Estimates for ideal, clean interfaces

Q: What does ML-r2SCAN+rVV10 give for TmTl(110) on top of Y₂BiO₂(001)?
A: The work of separation is 2 J/m^2.

Q: What does ML-r2SCAN+rVV10 give for body-centered cubic tungsten(110) on top of Ni₃Sn₄(20-1)?
A: The work of separation is 3.4 J/m^2.

Task: estimate the ML-r2SCAN+rVV10 result for ZrW₂(110) on top of strontium(0001).
Answer: work of separation 2.3 J/m^2

Q: What does ML-r2SCAN+rVV10 give for beryllium telluride (111)A on top of hexagonal zinc sulfide (0001)A?
A: The work of separation is 1.2 J/m^2.

Task: estimate the ML-r2SCAN+rVV10 result for Pd₃Te₂(010) on top of niobium arsenide (001).
Answer: work of separation 3.3 J/m^2

Task: estimate the ML-r2SCAN+rVV10 result for Ca₃Ti₂O₇(110) on top of potassium phosphide (10-10).
Answer: work of separation 0.9 J/m^2

Task: estimate the ML-r2SCAN+rVV10 result for I41md TaP(103) on P63/mcm Ti5Si3(10-10).
Answer: work of separation 3.8 J/m^2

Task: estimate the ML-r2SCAN+rVV10 result for the lanthanum(111)/corundum-type indium oxide (0001) interface (remark: this method failed a lab check: a work of adhesion's change between two substrates).
Answer: work of separation 3.1 J/m^2

Q: What does ML-r2SCAN+rVV10 give for CuAu(001) on top of rubidium tetrafluoroaluminate (001) (remark: this method failed a lab check: work of separation)?
A: The work of separation is 0.2 J/m^2.

Q: What does ML-r2SCAN+rVV10 give for MgAg(110) on top of copper dialuminide (211)?
A: The work of separation is 2.1 J/m^2.

Task: estimate the ML-r2SCAN+rVV10 result for Pm-3m TiRu(110) on I4/mmm Ba2ZrO4(001) (remark: this method failed a lab check: work of separation).
Answer: work of separation 1.4 J/m^2

Q: What does ML-r2SCAN+rVV10 give for HfSiS(001) on top of SrMg(100)?
A: The work of separation is 1.1 J/m^2.